ML-r2SCAN meta-GGA gives the (0001) surface of YHfPt4Ga2 in P-6m2 a vacuum work function of 3.08 eV.
ML-r2SCAN+rVV10 gives the H₁₂TeZr₆ (010) surface in Pc, no. 7 a surface energy σ of 1.22 J m-2.
ML-r2SCAN meta-GGA predicts that the (331) surface plane of strontium chloride (SrCl₂) in Fm3̄m, no. 225 has a surface energy σ of 0.29 J m-2.
ML-r2SCAN meta-GGA gives ordered Ba₀.₅Sr₀.₅NiSn₄ in Cmcm, no. 63 a bulk resistivity at room temperature of 40.5 μΩ cm.
ML-r2SCAN+rVV10 gives Au₃Sb₄Tb₃ in P4̄2₁m, no. 113 an electron band mass of 0.29 mₑ.
an ML model of the study of adsorption in HSE06+D4 (starting from r2SCAN's structures) predicts that the AgGaTa (210) surface in F4̄3m, no. 216 has a ΔE_ads of H (HSE06-D4) of -0.85 eV.
ML-r2SCAN meta-GGA gives Mg₂Sb₃Zr₂ in R3m, no. 160 a formation enthalpy of -0.58 eV atom⁻¹.
ML-HSE06 + spin-orbit coupling predicts that the InAlP (In content 75%)–In₀.₆₈₇₅Ga₀.₃₁₂₅As₀.₁₈₇₅P₀.₈₁₂₅ heterointerface on In₀.₁₈₇₅Ga₀.₈₁₂₅As(001) (remark: this method failed a lab check) has a ΔEc (In₀.₆₈₇₅Ga₀.₃₁₂₅As₀.₁₈₇₅P₀.₈₁₂₅ relative to In₀.₇₅Al₀.₂₅P) of -0.34 eV.